Surrogate-model predictions

ML-predicted r2SCAN+rVV10 run on YRh2(100) on an Os(10-11) substrate finished: work of separation = 4.57 J m-2
ML-predicted r2SCAN+rVV10 run on InF3(10-14) on a Ba3GeO(010) substrate finished: work of separation = 1.87 J m-2
ML-predicted r2SCAN+rVV10 run on HgI2(001) on a NaHoS2(10-14) substrate finished: work of separation = 0.22 J m-2
ML-predicted r2SCAN+rVV10 run on P6/mmm LaZn5(0001) on R-3 La4Ti3O12(0001) (remark: this method failed a lab check: work of separation) finished: work of separation = 1.45 J m-2
ML-predicted r2SCAN+rVV10 run on SnS2(0001) on an YOF(0001) substrate finished: work of separation = 0.41 J m-2
ML-predicted r2SCAN+rVV10 run on NiSi2(110) on a Nb(100) substrate finished: work of separation = 3.72 J m-2
ML-predicted r2SCAN+rVV10 run on CaTiO3(010) on a CuScO2(11-20) substrate finished: work of separation = 1.68 J m-2
ML-predicted r2SCAN+rVV10 run on PdHg(101) on a Fe3Al(100) substrate finished: work of separation = 2.65 J m-2